Learned estimates of DFT results for materials that may not exist.

ML-r2SCAN+rVV10 run on amorphous Si₀.₆₈Sc₀.₃₂O₁.₆₅₃N₀.₁₂₄ (remark: a learned potential made the glass) finished: E-modulus = 87 GPa
ML-HSE06 run on cubic ordered In₀.₈₇₅Al₀.₁₂₅Te (space group No. 216), interstitial Te (remark: further charges may be stable) finished: (0/-) acceptor level above the valence band = 0.9 eV
an ML model of a learned potential run on amorphous Si₁₂Sb₁₃Te₇₅ finished: density = 5.4 g/cc
ML-r2SCAN with HSE06's shift run on amorphous Al10Te39Se51 (remark: a learned potential made the glass; this method failed a lab check) finished: estimated optical band gap (Tauc) = 0.8 eV
ML-r2SCAN+U and HSE06 run on AlAgMo5O10 (space group Pmc21) finished: ε_inf = 6.8
an ML model of a dielectric-dependent hybrid + spin-orbit coupling run on CaGeO3/SrHfO3 on BiAl0.25Sc0.75O3(001) (remark: this method failed a lab check) finished: valence band step from SrHfO₃ to CaGeO₃ = 0.3 eV
ML-r2SCAN run on orthorhombic La₄Fe₃AlSi₄B₁₂ (space group No. 21) finished: modulus of elasticity in shear = 109 GPa
ML-r2SCAN+rVV10 run on amorphous (La₂O₃)₀.₇₀₉(SiO₂)₀.₂₉₁ (remark: a learned potential made the glass) finished: formation energy E_f = -3.6 eV per atom
ML-r2SCAN+rVV10 run on (1 0 0)-oriented tetragonal ZrOSe surface (space group No. 129) finished: surface energy σ = 1.2 J m-2
ML-r2SCAN+rVV10 run on tetragonal XeF₂(101) on cubic PbS(100) (remark: this method failed a lab check) finished: ideal work of separation (W_sep) = 0.6 J m-2
ML-r2SCAN run on LaPt₅/InGaAs₂(001) stack finished: specific interfacial energy = 0.4 J m-2
ML-r2SCAN+rVV10 run on amorphous (Ta₂O₅)₀.₄₆₆(Lu₂O₃)₀.₂₅₉(WO₃)₀.₂₇₆ (remark: a learned potential made the glass) finished: formation energy E_f = -3.1 eV per atom
ML-PBEsol + spin-orbit coupling run on cubic Hf₆Ga₂N (space group No. 225) finished: bulk resistivity at room temperature = 203 uOhm cm
ML-r2SCAN run on cubic Pd₃SnH (space group No. 221) finished: E_form = -0.3 eV per atom
ML-r2SCAN+rVV10 with HSE06 band edges run on Pnma LaCrO3(001) on Pm-3m SrTiO3(110) finished: valence band step from SrTiO₃ to LaCrO₃ = 0.8 eV
an ML model of a dielectric-dependent hybrid + spin-orbit coupling run on KTaO3/AgTaO3 on Ba0.5Pb0.5TiO3(001) (remark: this method failed a lab check) finished: conduction band step from KTaO₃ to AgTaO₃ = 0.2 eV
ML-HSE06 with spin-orbit coupling where it matters, averaged at 300 K, over all directions run on cubic Pb₃WN₄ (space group No. 217) finished: average effective mass of holes with the HSE06 hybrid functional = 0.8 m_e
ML-r2SCAN run on orthorhombic Li₂InNp₃O₁₂ (space group No. 42) finished: conduction-band effective mass = 8 m_e
ML-r2SCAN run on orthorhombic Ba₅PaTaSn₂O₁₂ (space group No. 33) finished: estimated Eg = 2.3 eV
ML-r2SCAN run on hexagonal TiBe₂C₂ (space group No. 194) finished: estimated Eg = 0.0 eV
ML-r2SCAN run on rhombohedral Ca₃Zr₁₅Ir₂ (space group No. 160) finished: E_form = -0.1 eV per atom
ML-r2SCAN+rVV10 run on hexagonal Ru₂B₃(101̄1) on rutile-type RuO₂(100) (remark: this method failed a lab check) finished: ideal work of separation (W_sep) = 3.4 J m-2
ML-r2SCAN with HSE06 band edges run on Ni10O9 (space group R-3m), Cl on O's site, in the growth that favours it most (remark: further charges may be stable) finished: E_form (EF at midgap) = 2.6 eV
ML-r2SCAN+U run on monoclinic Fe₃S₂(MnS₄)₂ (space group No. 14) finished: conduction-band effective mass = 3 m_e